Predictions of a model fitted to DFT for real and hypothetical materials

Calculations on Ca2Nb11Fe2O16 (P1) with ML-PBEsol yield a resistivity ρ at 300 K of 119 μΩ·cm.
With ML-r2SCAN, we obtain for Ag3Bi on amorphous HfO2 (remark: a learned potential made the glass) a work of adhesion Wad for rigid separation of 0.40 J/m2.
With ML-r2SCAN, we obtain for a neutral As vacancy in Al9O12(AsO4) (R-3c) (As-rich) an E_form of 10.10 eV.
Calculations on Ra3AlF9 (Pnma, no. 62) with ML-r2SCAN yield a modulus of rigidity of 19.9 GPa.
Calculations on strontium digermanide (SrGe2) (Pna21, no. 33) with ML-r2SCAN yield a static dielectric constant ε0 of 22.6.
With ML-r2SCAN with HSE06's shift, we obtain for a-Ge–As–Te (40 at.% Ge, 36 at.% As and 24 at.% Te) (remark: a learned potential made the glass; this method failed a lab check) a predicted Tauc gap energy ET of 0.42 eV.
With ML-r2SCAN+rVV10, we obtain for ZrSe2 monolayer/PtTe2 a work of adhesion W_adh for rigid separation of 0.28 J/m2.
With ML-r2SCAN+rVV10, we obtain for Sn4SeS3 (Pmn21) an effective mass of holes of 0.36 m0.
Calculations on TmTa(PO4)2(MoO4) (Cc) with ML-r2SCAN yield an effective mass of holes of 6.0 m0.
Calculations on Bi2SeS2 (R3m) with ML-r2SCAN+rVV10 (remark: without LO-TO splitting) yield a highest-frequency Γ mode without LO–TO splitting of 250 cm^-1.
Calculations on CsPb2Br5 (I4/mcm, no. 140) with ML-HSE06 yield a clamped-ion dielectric permittivity ε(∞) of 4.41.
Calculations on amorphous Ge9Se91 with ML-r2SCAN+rVV10 (remark: a learned potential made the glass) yield a per-atom formation energy of 0.01 eV/atom.
With ML-r2SCAN, we obtain for La4Y3Sn (Pmm2, no. 25) a ΔHf of -0.23 eV/atom.
Calculations on LiH3As2O7 (C2/m, no. 12) with ML-r2SCAN (remark: without LO-TO splitting) yield a highest-frequency Γ mode without LO–TO splitting of 3569 cm^-1.
Calculations on a rhombohedral LiCoO2(0001)/rhombohedral Y2C(0001) junction with ML-r2SCAN+rVV10 (remark: this method failed a lab check) yield an interfacial work of separation of 1.44 J/m2.
Calculations on a-LaTiGeTaOx (La:Ti:Ge:Ta = 41:30:18:11) with ML-r2SCAN+rVV10 (remark: a learned potential made the glass) yield a per-atom formation energy of -3.24 eV/atom.
With ML-r2SCAN, we obtain for amorphous Al96Y4 oxide (remark: a learned potential made the glass) a ΔE_form of -3.13 eV/atom.
Calculations on amorphous SiO2/HfO2 with a mixed-oxide dipole layer (75% Ra, 25% Na) with ML-r2SCAN (remark: a learned potential made the glass; this method failed a lab check; the HfO2 is largely crystalline) yield a threshold voltage shift ΔVth of -1.380 V.
With ML-r2SCAN, we obtain for the (115) face of Ni15PtAl4 (P4/mmm, no. 123) a NH3 adsorption energy using the regularized-restored SCAN (r²SCAN) functional of -0.98 eV.
With ML-r2SCAN, we obtain for a film of CaSi on AlAs(001) a γ_int of -0.30 J/m2.
With ML-r2SCAN, we obtain for Sr8Ca3TeO14 (Pmmn) a bulk modulus of 92 GPa.
With ML-r2SCAN+rVV10, we obtain for the Si-ended Mo5Si3(110) (W5Si3 structure)/Mo(110) interface (remark: this method failed a lab check) an interfacial work of separation of 4.37 J/m2.
With an ML model of a dielectric-dependent hybrid+SOC, we obtain for the Pb0.5Ca0.5GeO3/Ca0.5Sr0.5TiO3 heterojunction, strained to NaTaO3 (001) (remark: this method failed a lab check) a conduction band offset of Sr0.5Ca0.5TiO3 with respect to Ca0.5Pb0.5GeO3 of 1.18 eV.
With ML-HSE06, we obtain for a Cl self-interstitial in SrYCl5 (C2/c, no. 15) (remark: further charges may be stable) a (0/+) thermodynamic transition level above the valence band edge of 1.76 eV.
Calculations on the crystalline Ti3AlC4/amorphous ZrO2 interface, with 7 interfacial O atoms per nm² with ML-r2SCAN (remark: a learned potential made the glass) yield a work of adhesion Wad for rigid separation of 3.81 J/m2.
Calculations on amorphous Si93N7 oxynitride with 55% N with ML-r2SCAN+rVV10 (remark: a learned potential made the glass) yield an elastic modulus (E) of 180 GPa.
With ML-r2SCAN+rVV10, we obtain for the Ti-ended Ti2SnC(0001) (211 MAX structure)/Pd(111) interface (remark: this method failed a lab check) an interfacial work of separation of 5.64 J/m2.
Calculations on Ru(0001) on Al2SiO5(101) (andalusite structure) with ML-r2SCAN+rVV10 with HSE06 band edges yield an n-type Schottky barrier height of 2.93 eV.
With ML-r2SCAN, we obtain for Ta3Nb3Mo16W2 (P-1, no. 2) (remark: without LO-TO splitting) a highest-frequency Γ mode without LO–TO splitting of 286 cm^-1.
Calculations on monolayer α-In2Se3 (tetrahedral In down) on TaN(110) with ML-r2SCAN+rVV10 yield a work of adhesion W_adh for rigid separation of 4.72 J/m2.
With ML-r2SCAN+rVV10, we obtain for a-BMgNbOx (B:Mg:Nb = 72:22:6) (remark: a learned potential made the glass) a per-atom formation energy of -2.64 eV/atom.
With ML-r2SCAN+rVV10 with HSE06 band edges, we obtain for rhombohedral TlSbTe2(0001) on top of cubic BaO(100) a valence band offset of TlSbTe2 with respect to BaO of 1.41 eV.